Estimates, from a fitted model

Columns: ML-estimated energy gap [electron volts]; ML-estimated coefficient of thermal conductivity [W/mK]; ML-estimated static dielectric constant
SrMnTeO6, 2.36 4.24 10.8
CuGa0.9In0.1Te2, 1.26 4.53 12.1
K7Mo2AsO12, 3.83 1.18 7.7
H7Al5SN0.8Br0.2O5 (P2_1/c), 5.06 3.14 6.6
BeCdSn2As4, 0.76 3.35 14.5
KCu2TaC4, 1.64 6.6 9.5
AgBa2RhSe4 (I-42m), 0.76 0.70 15.0
Bi2Se0.2Te2.8, 0.20 1.11 121
K0.8Rb0.2TcO4, 3.55 1.78 5.6
Ag2CdGe0.2Sn0.8S4, 1.89 0.75 9.1
Mg2N3Sb, 2.76 17.0 9.3
Li0.375Cs0.125GePb1.75S4, 2.08 0.58 34.7
BiI0.2Br0.8, 0.24 0.60 25.4
Li2CdSiSe4 (Pmn21), 2.82 1.68 8.3
CsGe2Br5, 3.06 0.427 15.9
GaAs0.74P0.26, 1.73 14.0 12.5
CsDy7Se11, 1.61 1.15 15.8
Y1.84Ho0.16O3 (Ia-3), 5.66 8.5 12.1
PbHgSeCl, 1.95 0.51 40.4
InCu0.97Ag0.03GeSe4, 1.44 1.62 11.4
Ca2AlPb0.98Sr0.02F9, 6.78 1.25 13.4
BaFeBO3F2, 2.69 3.86 11.5
Sr3Ho2P4S16, 3.14 1.01 10.5
Pb0.9Cr0.1Cl2, 3.06 0.55 21.7